Compound & Space group & Functional & Remark & Predicted band gap [eV] \\
\hline
ZrNb5Au2 & Pbam & ML-r²SCAN & - & 0.00 \\
CaGe6Ir4 & #121 & ML-r²SCAN & - & 0.00 \\
In5LuSe4 & #11 & ML-r²SCAN+rVV10 & - & 0.00 \\
Br2DyLaO2 & #11 & ML-r²SCAN+rVV10 & 4f levels left out & 4.57 \\
KFeZnH6 & R3c & ML-r²SCAN+rVV10 & - & 0.95 \\
BaKMoO6Rh & #46 & ML-r²SCAN & - & 0.79 \\
Cs2(OH)Br & P21/m & ML-r²SCAN & - & 4.27 \\
La2SnS5 & Pbam & ML-r²SCAN+rVV10 & - & 0.08 \\
AgCs2CuO4Rb4 & #139 & ML-r²SCAN & - & 1.28 \\
Nb7O40RhTa7Tc & #8 & ML-r²SCAN+U & - & 1.20 \\
LuO2Rb & #194 & ML-r²SCAN & - & 3.96 \\
Ru2Sn2Sr & #11 & ML-r²SCAN & - & 0.00 \\
Be6O8SeZn3 & #44 & ML-r²SCAN+rVV10 & - & 3.58 \\
AuFe3Pt2 & #65 & ML-r²SCAN & - & 0.00 \\
Ba2Pd6AuSn & I4cm & ML-r²SCAN & - & 0.00 \\
Ag6Hf3NiO10Sr3 & #44 & ML-GGA-PBEsol & - & 0.00 \\
Y2ScC2 & C2/m & ML-r²SCAN+rVV10 & - & 0.00 \\
ZrSn15S32 & R-3m & ML-r²SCAN+rVV10 & - & 1.27 \\
Br8Cs5IO4U2 & #9 & ML-r²SCAN+rVV10 & - & 1.67 \\
IrN6RhSc2Y2 & #15 & ML-r²SCAN & - & 0.44 \\
CoSi2Sb6 & P-31m & ML-r²SCAN & - & 0.00 \\
CdOSc2 & #166 & ML-r²SCAN & - & 0.00 \\
LaCu2Au & Cmcm & ML-r²SCAN & - & 0.00 \\
BKS3Se & #15 & ML-r²SCAN+rVV10 & - & 1.87 \\
BrCuSeTe & #14 & ML-r²SCAN+rVV10 & - & 1.06 \\
MnRuSiTa & #216 & ML-r²SCAN & - & 0.34 \\
CuSiGe8Ru2 & Pmmm & ML-r²SCAN & - & 0.00 \\
La2Al4NiAu & Cc & ML-r²SCAN & - & 0.00 \\
Ca5P2Si & #62 & ML-r²SCAN & - & 0.69 \\
FeLi2Se4Sn & #31 & ML-r²SCAN & - & 0.73 \\
ThZnSn & I4/mmm & ML-r²SCAN & - & 0.00 \\
BeCaIn2Ni7Zn2 & #189 & ML-r²SCAN & - & 0.00 \\